Values estimated by a neural network.

When C6H6N2O4 (space group Pc, monoclinic) is calculated with ML-r2SCAN+rVV10, the energy spacing of the two uppermost valence bands is 0.004 eV.

We ran ML-r2SCAN on Li5SbS4F2 (space group Amm2) and found that its energy spacing of the two uppermost valence bands is 0.196 eV.

We ran ML-r2SCAN on Ba15Y6Lu4N20 (space group Pnna, orthorhombic) and found that its energy spacing of the two uppermost valence bands is 0.001 eV.

When Pb4O2N2S (space group Pna21) is calculated with ML-r2SCAN, the energy spacing of the two uppermost valence bands is 0.004 eV.

We ran ML-r2SCAN on Bi2CuScS5 (space group Cmc2_1, orthorhombic) and found that its energy spacing of the two uppermost valence bands is 0.105 eV.

We ran ML-r2SCAN+rVV10 on Si3GePt2Se4Br12 (space group P2_1, monoclinic) and found that its energy spacing of the two uppermost valence bands is 0.008 eV.

We ran ML-r2SCAN+rVV10 on Na3BAsP (space group Cc, monoclinic) and found that its energy spacing of the two uppermost valence bands is 0.049 eV.

When NaSc(HAsO4)2 (space group Cc) is calculated with ML-r2SCAN, the energy spacing of the two uppermost valence bands is 0.002 eV.

We ran ML-r2SCAN+rVV10 on KNaTeCl6 (space group P312) and found that its energy spacing of the two uppermost valence bands is 0.916 eV.

We ran ML-r2SCAN on Sr2NbMoN5 (space group Cmc2_1, orthorhombic) and found that its energy spacing of the two uppermost valence bands is 0.053 eV.

We ran ML-r2SCAN on NaNb3W4O16 (space group P2_1/m, monoclinic) and found that its energy spacing of the two uppermost valence bands is 0.023 eV.

When LiFe2InS4 (space group I-4, tetragonal) is calculated with ML-r2SCAN+rVV10, the energy spacing of the two uppermost valence bands is 0.488 eV.

We ran ML-r2SCAN on LiSmP4O12 (space group P21/c) and found that its energy spacing of the two uppermost valence bands is 0.000 eV.

When Ca2BiTaO6 (space group P2_1/c, monoclinic) is calculated with ML-r2SCAN, the energy spacing of the two uppermost valence bands is 0.121 eV.

We ran ML-r2SCAN on Zn2NiH2I4O2 (space group Pnnm, orthorhombic) and found that its energy spacing of the two uppermost valence bands is 0.007 eV.

We ran ML-r2SCAN+rVV10 on Mg5Se3S2 (space group P-1, triclinic) and found that its energy spacing of the two uppermost valence bands is 0.027 eV.